Learned estimates of DFT results for possibly hypothetical materials (not calculations)

ML-r2SCAN with hybrid band edges predicts that the a-Al₀.₇Y₀.₃O₁.₅–GaN interface (remark: a learned potential made the glass; this method failed a lab check) has a conduction band offset (Al₀.₇Y₀.₃O₁.₅ relative to GaN) of 2.1 eV.
ML-r2SCAN with hybrid band edges gives the a-Sc₀.₈Zr₀.₂O₁.₆–single-layer WSe₂ interface (remark: a learned potential made the glass; this method failed a lab check) a conduction band offset (Sc₀.₈Zr₀.₂O₁.₆ relative to WSe₂) of 1.8 eV.
ML-r2SCAN with hybrid band edges gives amorphous Ga0.9Be0.1O1.45 on Ga2AsP (remark: a learned potential made the glass; this method failed a lab check) a conduction band offset (Ga₀.₉Be₀.₁O₁.₄₅ relative to Ga₂AsP) of -0.3 eV.
ML-r2SCAN with hybrid band edges predicts that the a-Zr₀.₈Mg₀.₂O₁.₈–SiGe interface (remark: a learned potential made the glass; this method failed a lab check) has a conduction band offset (Zr₀.₈Mg₀.₂O₁.₈ relative to SiGe) of 1.7 eV.
ML-r2SCAN with hybrid band edges gives the a-N₀.₆Y₀.₄O₂.₁–GaSb interface (remark: a learned potential made the glass; this method failed a lab check) a conduction band offset (N₀.₆Y₀.₄O₂.₁ relative to GaSb) of 2.0 eV.
ML-r2SCAN with hybrid band edges predicts that the a-Dy₀.₉Al₀.₁O₁.₀₉N₀.₂₇–4H-SiC interface (remark: a learned potential made the glass; this method failed a lab check; 4f levels left out) has a conduction band offset (Dy₀.₉Al₀.₁O₁.₀₉N₀.₂₇ relative to 4H-SiC) of -0.1 eV.
ML-r2SCAN with hybrid band edges gives amorphous Si0.6In0.4O1.8 on monolayer MoS2 (remark: a learned potential made the glass; this method failed a lab check) a conduction band offset (Si₀.₆In₀.₄O₁.₈ relative to MoS₂) of 0.6 eV.
ML-r2SCAN with hybrid band edges gives amorphous Ti0.7Si0.3O2 on InGaAs2 (remark: a learned potential made the glass; this method failed a lab check) a conduction band offset (Ti₀.₇Si₀.₃O₂ relative to InGaAs₂) of 1.9 eV.
ML-r2SCAN with hybrid band edges predicts that the a-P₂Zr₂O₉–4H-SiC interface (remark: a learned potential made the glass; this method failed a lab check) has a conduction band offset (P₂Zr₂O₉ relative to 4H-SiC) of 2.0 eV.
ML-r2SCAN with hybrid band edges predicts that the a-B₀.₇Si₀.₃ON₀.₄₃–InP interface (remark: a learned potential made the glass; this method failed a lab check) has a conduction band offset (B₀.₇Si₀.₃O₁N₀.₄₃ relative to InP) of 4.5 eV.
ML-r2SCAN with hybrid band edges predicts that amorphous Y0.6Lu0.4O0.91N0.39 on Si (remark: a learned potential made the glass; this method failed a lab check) has a conduction band offset (Y₀.₆Lu₀.₄O₀.₉₁N₀.₃₉ relative to Si) of 1.1 eV.
ML-r2SCAN with hybrid band edges gives the a-Si₀.₉Ga₀.₁O₁.₉₅–4H-SiC interface (remark: a learned potential made the glass; this method failed a lab check) a conduction band offset (Si₀.₉Ga₀.₁O₁.₉₅ relative to 4H-SiC) of 2.4 eV.
ML-r2SCAN with hybrid band edges predicts that the a-Ge₀.₆Zr₀.₄O₂–GaP interface (remark: a learned potential made the glass; this method failed a lab check) has a conduction band offset (Ge₀.₆Zr₀.₄O₂ relative to GaP) of 1.0 eV.
ML-r2SCAN with hybrid band edges gives the a-Er₀.₆Sr₀.₄O₁.₃–GaN interface (remark: a learned potential made the glass; this method failed a lab check; 4f levels left out) a conduction band offset (Er₀.₆Sr₀.₄O₁.₃ relative to GaN) of 1.4 eV.
ML-r2SCAN with hybrid band edges predicts that the a-Y₀.₆Lu₀.₄O₁.₅–Ge interface (remark: a learned potential made the glass; this method failed a lab check) has a conduction band offset (Y₀.₆Lu₀.₄O₁.₅ relative to Ge) of 2.6 eV.
ML-r2SCAN with hybrid band edges gives the a-Ti₀.₆Sc₀.₄O₁.₈–InP interface (remark: a learned potential made the glass; this method failed a lab check) a conduction band offset (Ti₀.₆Sc₀.₄O₁.₈ relative to InP) of 1.6 eV.
ML-r2SCAN with hybrid band edges gives amorphous Y0.7Nd0.3O1.5 on Ge (remark: a learned potential made the glass; this method failed a lab check; 4f levels left out) a conduction band offset (Y₀.₇Nd₀.₃O₁.₅ relative to Ge) of 2.5 eV.
ML-r2SCAN with hybrid band edges gives amorphous Ga0.7La0.3O1.29N0.14 on 4H-SiC (remark: a learned potential made the glass; this method failed a lab check) a conduction band offset (Ga₀.₇La₀.₃O₁.₂₉N₀.₁₄ relative to 4H-SiC) of -0.3 eV.
ML-r2SCAN with hybrid band edges gives amorphous Y1O1.09N0.27 on monolayer WSe2 (remark: a learned potential made the glass; this method failed a lab check) a conduction band offset (Y₁O₁.₀₉N₀.₂₇ relative to WSe₂) of 2.4 eV.
ML-r2SCAN with hybrid band edges predicts that the a-Hf₀.₉P₀.₁O₂.₀₅–Ge interface (remark: a learned potential made the glass; this method failed a lab check) has a conduction band offset (Hf₀.₉P₀.₁O₂.₀₅ relative to Ge) of 2.9 eV.
ML-r2SCAN with hybrid band edges predicts that the a-Mg₀.₈Ti₀.₂O₀.₈₇N₀.₂₂–InGaP₂ interface (remark: a learned potential made the glass; this method failed a lab check) has a conduction band offset (Mg₀.₈Ti₀.₂O₀.₈₇N₀.₂₂ relative to InGaP₂) of 1.4 eV.
ML-r2SCAN with hybrid band edges predicts that the a-Ta₀.₆Pt₀.₄O₂.₃–GaN interface (remark: a learned potential made the glass; this method failed a lab check) has a conduction band offset (Ta₀.₆Pt₀.₄O₂.₃ relative to GaN) of 1.0 eV.
ML-r2SCAN with hybrid band edges predicts that the a-Ho₂O₃–GaN interface (remark: a learned potential made the glass; this method failed a lab check; 4f levels left out) has a conduction band offset (Ho₂O₃ relative to GaN) of 1.2 eV.
ML-r2SCAN with hybrid band edges gives the a-Lu₀.₈N₀.₂O₁.₇–GaN interface (remark: a learned potential made the glass; this method failed a lab check) a conduction band offset (Lu₀.₈N₀.₂O₁.₇ relative to GaN) of 1.5 eV.